Calculated results with some random noise added

4H-SiC, silicon-site vacancy complexed with a carbon-site vacancy by approximate HSE06 (remark: v_Si can rearrange into a lower defect) => pair binding energy ((V(C)-V(Si))²⁻ from V(C)⁰ + V(Si)²⁻, energy cost of separating the pair) 3.48 eV
monoclinic HfO2 in P21/c, Mg on Hf's site next to Ti on Hf's site by approximate HSE06 => pair binding energy ((Mg(Hf)-Ti(Hf))²⁻ from Mg(Hf)²⁻ + Ti(Hf)⁰, energy cost of separating the pair) 0.13 eV
diamond cubic Si, substitutional arsenic atom complexed with a substitutional arsenic atom by approximate HSE06 => pair binding energy ((As(Si)-As(Si))¹⁺ from As(Si)¹⁺ + As(Si)¹⁺ + e⁻, energy cost of separating the pair) -0.38 eV
zincblende Si0.5Ge0.5 in F-43m, interstitial hydrogen complexed with a phosphorus atom occupying a silicon lattice site, ordered alloy structure by approximate HSE06 (remark: P_Si–H_i(+2) can rearrange into a lower defect) => (2+/0) transition level below the conduction band 1.43 eV
AlN in P63mc, interstitial molybdenum (Mo(i)) diffusion, wurtzite, 2+ charge state, unpaired electrons: 2 by approximate HSE06 => E_mig within the (0 0 1) plane 2.65 eV
hexagonal GaN, phosphorus atom occupying a nitrogen lattice site complexed with a lithium atom occupying a gallium lattice site by approximate HSE06 (remark: Li_Ga–P_N can rearrange into a lower defect) => pair binding energy (neutral pair from neutral constituents, energy cost of separating the pair) 1.23 eV
β-Ga2O3 in C2/m, interstitial hydrogen complexed with a silicon atom occupying a gallium lattice site by approximate HSE06 => pair binding energy (Fermi level at the host's own trapped hole's level, energy cost of separating the pair) -0.48 eV
ordered Hf0.5Zr0.5O2 in Pc, oxygen-site vacancy complexed with a gallium atom occupying a hafnium lattice site, ordered alloy structure by approximate HSE06 => pair binding energy ((Ga(Hf)-V(O))¹⁻ from Ga(Hf)¹⁻ + V(O)⁰, energy cost of separating the pair) 1.49 eV
2H-WS2, tungsten-site vacancy complexed with a tungsten-site vacancy by approximate HSE06 (remark: v_W–v_W(-2) may not be converged) => pair binding energy (Fermi energy at mid-gap, energy cost of separating the pair) 1.9 eV
C in Fd-3m, Ge on C's site next to Si on C's site by approximate HSE06 => pair binding energy ((Ge(C)-Si(C))⁰ from Ge(C)⁰ + Si(C)⁰, energy cost of separating the pair) -2.73 eV
GeO2 in P42/mnm, C migration by the interstitial mechanism, rutile, charge +4 by approximate r2SCAN => migration energy along [0 0 1] 1.41 eV
B1 MgO, oxygen-site vacancy complexed with a lithium atom occupying a magnesium lattice site by approximate HSE06 => pair binding energy (Fermi energy at the valence band edge, energy cost of separating the pair) 1.1 eV
alpha-quartz SiO2 in P3221, magnesium atom occupying a silicon lattice site complexed with an aluminum atom occupying a silicon lattice site by approximate HSE06 (remark: Al_Si–Mg_Si(-3) may not be converged) => pair binding energy ((Al(Si)-Mg(Si))³⁻ from Al(Si)¹⁻ + Mg(Si)²⁻, energy cost of separating the pair) -2.5 eV
h-BN, boron-site vacancy complexed with a carbon atom occupying a boron lattice site by approximate HSE06 (remark: v_B can rearrange into a lower defect) => pair binding energy ((C(B)-V(B))⁰ from C(B)¹⁺ + V(B)¹⁻, energy cost of separating the pair) 1.51 eV
cubic Sc2O3 in Ia-3, oxygen-site vacancy complexed with a nitrogen atom occupying an oxygen lattice site by approximate HSE06 => (4+/2+) transition level above the valence band 1.8 eV
rhombohedral AlLaO3, interstitial hydrogen complexed with a silicon atom occupying an aluminum lattice site by approximate HSE06 (remark: Si_Al–H_i(+2) is lower with its parts further apart) => pair binding energy (Fermi energy at the valence band edge, energy cost of separating the pair) -0.54 eV
HfSiO4 in I41/amd, interstitial helium (He(i)) diffusion, zircon-type, neutral charge state by approximate r2SCAN => migration energy along [0 0 1] 0.6 eV
Ti in P63/mmc, interstitial nitrogen (N(i)) diffusion, hcp by approximate r2SCAN => Em (3D) 2.15 eV
sapphire (Al2O3), zinc atom occupying an aluminum lattice site complexed with a zinc atom occupying an aluminum lattice site by approximate HSE06 => (1+/0) donor level above the valence band 0.94 eV
zinc-blende GaAs in F-43m, Zn on Ga's site next to a vacancy of As by approximate HSE06 (remark: v_As can rearrange into a lower defect) => pair binding energy ((Zn(Ga)-V(As))⁰ from Zn(Ga)¹⁻ + V(As)¹⁺, energy cost of separating the pair) 1.04 eV
ZnGaInO4 in P2/m, interstitial gold (Au(i)) diffusion, ordered crystalline, 1+ charge state by approximate HSE06 (remark: r2SCAN's barrier changed by +0.31 eV from the smaller supercell to the larger, so it may not be converged in the cell's size) => migration energy along [0 1 0] 1.05 eV
Ge-I, substitutional carbon atom complexed with a substitutional arsenic atom by approximate HSE06 => pair binding energy ((As(Ge)-C(Ge))¹⁺ from As(Ge)¹⁺ + C(Ge)⁰, energy cost of separating the pair) -0.61 eV
Si3N4 in P63/m, interstitial phosphorus (P(i)) diffusion, β-phase, 1- charge state by approximate r2SCAN => migration energy along [0 0 1] 0.76 eV
bixbyite In2O3, interstitial hydrogen complexed with a germanium atom occupying an indium lattice site by approximate HSE06 => pair binding energy (neutral pair from neutral constituents, energy cost of separating the pair) -0.47 eV
Cu2O in Pn-3m, zinc atom occupying a copper lattice site complexed with a nitrogen atom occupying an oxygen lattice site by approximate HSE06 => pair binding energy (Fermi energy at the valence band edge, energy cost of separating the pair) 0.34 eV
hexagonal La2O3 in P-3m1, oxygen-site vacancy complexed with a nitrogen atom occupying an oxygen lattice site by approximate HSE06 (remark: the host may rearrange around N_O–v_O(+8); N_O–v_O(+8) may not be converged; the host may rearrange around N_O(+7); N_O(+7) may not be converged; a level of N_O–v_O may be missing) => pair binding energy (Fermi level at the host's own trapped hole's level, energy cost of separating the pair) -1.07 eV
zinc-blende ZnS in F-43m, Al on Zn's site next to a vacancy of Zn by approximate HSE06 (remark: the host may rearrange around Al_Zn–v_Zn(+1)) => (1+/1−) transition level above the valence band 0.99 eV
antiferrodistortive TiSrO3, interstitial hydrogen complexed with a magnesium atom occupying a titanium lattice site by approximate HSE06 (remark: sensitive to the host's soft mode; the perfect host can distort, which the reference lacks) => pair binding energy ((Mg(Ti)-H(i))¹⁻ from Mg(Ti)²⁻ + H(i)¹⁺, energy cost of separating the pair) 0.04 eV